Estimated by a model fitted to DFT

We ran surrogate HSE06 on Sc replacing La paired with Zr replacing La in hexagonal lanthanum(III) oxide (space group P-3m1, No. 164) and found that its binding energy (positive if they attract) (Fermi level at the conduction band's bottom) is -0.04 eV.
When interstitial Cu next to interstitial H in anatase TiO2 (space group I41/amd) is calculated with ML-HSE06, the binding energy (positive if they attract) (Fermi level at the conduction band's bottom) is 0.04 eV.
When Co on Si's site next to interstitial C in diamond cubic Si (space group Fd-3m) is calculated with ML-HSE06, the binding energy (positive if they attract) (Co_Si(-1) + C_i(0) → Co_Si–C_i(-1)) is 1.46 eV.
We ran estimated HSE06 on Ca replacing Zr paired with Ta replacing Hf in ordered Hf₀.₅Zr₀.₅O₂ (space group Pc, No. 7) (ordered mixed crystal) and found that its binding energy (positive if they attract) (between neutral defects) is 3.59 eV.
When Ca replacing Si paired with Mg replacing Si in α-quartz silicon dioxide is calculated with surrogate HSE06, the binding energy (positive if they attract) (Ca_Si(0) + Mg_Si(-1) → Ca_Si–Mg_Si(-1)) is 3.08 eV.
We ran ML-predicted HSE06 on Se replacing O paired with W replacing Hf in monoclinic hafnium dioxide (space group P2₁/c, No. 14) and found that its binding energy (positive if they attract) (Fermi level at the host's own trapped hole's level) is -2.66 eV.
When an interstitial Co atom paired with an interstitial H atom in diamond-cubic germanium is calculated with ML-HSE06, the binding energy (positive if they attract) (between neutral defects) is 1.5 eV.
We ran estimated HSE06 on Al replacing Zn paired with Sn replacing Zn in IGZO (InGaZnO₄) (space group P2/m, No. 10) (ordered mixed crystal) and found that its binding energy (positive if they attract) (Al_Zn(+1) + Sn_Zn(+1) → Al_Zn–Sn_Zn(+2)) is -0.38 eV.
We ran ML-HSE06 on Si replacing O paired with Sn replacing Ga in β-gallia (space group C2/m, No. 12) and found that its binding energy (positive if they attract) (Fermi level at the conduction band's bottom) is 1.41 eV.
When Be on Al's site next to interstitial O in alpha-Al2O3 (space group R-3c) is calculated with estimated HSE06, the binding energy (positive if they attract) (Be_Al(-1) + O_i(0) → Be_Al–O_i(-1)) is 0.65 eV.
We ran ML-HSE06 on Na replacing In paired with an In vacancy in zinc-blende indium(III) phosphide and found that its binding energy (positive if they attract) (Fermi level at the valence band's top) is 1.53 eV.
When Cl replacing S paired with Si replacing Zn in zinc-blende ZnS (space group F-43m, No. 216) is calculated with estimated HSE06, the binding energy (positive if they attract) (Fermi level at the conduction band's bottom) is 0.66 eV.
We ran ML-estimated HSE06 on Ba replacing Zr paired with Nb replacing Zr in m-zirconium oxide and found that its binding energy (positive if they attract) (Ba_Zr(-2) + Nb_Zr(0) → Ba_Zr–Nb_Zr(-2)) is 0.2 eV.
When interstitial Cu next to interstitial H in rutile SnO2 (space group P42/mnm) is calculated with surrogate HSE06, the binding energy (positive if they attract) (Cu_i(+1) + H_i(+1) + 2 e⁻ → Cu_i–H_i(0)) is 0.01 eV.
When C on Mg's site next to Cu on Mg's site in MgO (space group Fm-3m) is calculated with surrogate HSE06, the binding energy (positive if they attract) (Fermi level at the conduction band's bottom) is 0.59 eV.
We ran surrogate HSE06 on Ag replacing B paired with Na replacing B in cubic boron nitride and found that its binding energy (positive if they attract) (Ag_B(-1) + Na_B(-2) → Ag_B–Na_B(-3)) is -0.15 eV.
When I replacing O paired with In replacing Sn in alpha-stannous oxide (space group P4/nmm, No. 129) is calculated with surrogate HSE06, the binding energy (positive if they attract) (I_O(+1) + In_Sn(-1) + h⁺ → I_O–In_Sn(+1)) is 0.48 eV.
When Ga on F's site next to a vacancy of Ca in CaF2 (space group Fm-3m) is calculated with ML-estimated HSE06, the binding energy (positive if they attract) (Ga_F(0) + v_Ca(-2) → Ga_F–v_Ca(-2)) is 1.36 eV.
When Ga replacing Sc paired with Ta replacing Sc in bixbyite scandium(III) oxide is calculated with ML-HSE06, the binding energy (positive if they attract) (Ga_Sc(0) + Ta_Sc(0) → Ga_Sc–Ta_Sc(0)) is 0.34 eV.
We ran ML-predicted HSE06 on Sb replacing Si paired with an interstitial H atom in beta-silicon nitride and found that its binding energy (positive if they attract) (Sb_Si(-3) + H_i(-1) → Sb_Si–H_i(-4)) is -0.46 eV.
When In replacing Ga paired with Nb replacing Ga in cubic gallium(III) arsenide is calculated with ML-predicted HSE06, the binding energy (positive if they attract) (In_Ga(0) + Nb_Ga(+2) → In_Ga–Nb_Ga(+2)) is 0 eV.
When P replacing Al paired with Sn replacing Al in wurtzite aluminum nitride (space group P6₃mc, No. 186) is calculated with surrogate HSE06, the binding energy (positive if they attract) (P_Al(-2) + Sn_Al(-1) → P_Al–Sn_Al(-3)) is 0.54 eV.
When C replacing Ce paired with Ca replacing Ce in fluorite cerium(IV) oxide is calculated with estimated HSE06, the binding energy (positive if they attract) (C_Ce(0) + Ca_Ce(-2) → C_Ce–Ca_Ce(-2)) is 0.61 eV.
When Na replacing Mo paired with Y replacing Mo in 2H-molybdenum(IV) sulfide (space group P6₃/mmc, No. 194) is calculated with ML-HSE06, the binding energy (positive if they attract) (Na_Mo(-1) + Y_Mo(-1) → Na_Mo–Y_Mo(-2)) is 0.65 eV.
When Al on Si's site next to S on N's site in Si2N2O (space group Cmc21) is calculated with ML-predicted HSE06, the binding energy (positive if they attract) (Al_Si(-1) + S_N(+1) → Al_Si–S_N(0)) is 1.14 eV.
When an interstitial F atom paired with an interstitial Fe atom in 4H-silicon carbide (space group P6₃mc, No. 186) is calculated with ML-predicted HSE06, the binding energy (positive if they attract) (between neutral defects) is 3.09 eV.
We ran estimated HSE06 on an O vacancy paired with an interstitial Ni atom in wurtzite zinc(II) oxide and found that its binding energy (positive if they attract) (v_O(+2) + Ni_i(+1) → v_O–Ni_i(+3)) is -0.84 eV.
When F on Se's site next to interstitial Li in zinc-blende ZnSe (space group F-43m) is calculated with ML-HSE06, the binding energy (positive if they attract) (F_Se(-1) + Li_i(+1) → F_Se–Li_i(0)) is 0.89 eV.
When Sc on Al's site next to Sr on Al's site in zinc-blende AlAs (space group F-43m) is calculated with surrogate HSE06, the binding energy (positive if they attract) (Sc_Al(0) + Sr_Al(+1) → Sc_Al–Sr_Al(+1)) is 0.06 eV.
When Sc replacing Y paired with an O vacancy in cubic yttrium(III) oxide is calculated with estimated HSE06, the binding energy (positive if they attract) (Sc_Y(0) + v_O(+1) → Sc_Y–v_O(+1)) is 0.23 eV.
When Sb on Ge's site next to W on Ge's site in rutile GeO2 (space group P42/mnm) is calculated with surrogate HSE06, the binding energy (positive if they attract) (Sb_Ge(+1) + W_Ge(+1) → Sb_Ge–W_Ge(+2)) is -0.31 eV.
When F replacing O paired with an interstitial K atom in rhombohedral lanthanum aluminum oxide is calculated with estimated HSE06, the binding energy (positive if they attract) (Fermi level at the conduction band's bottom) is 0.01 eV.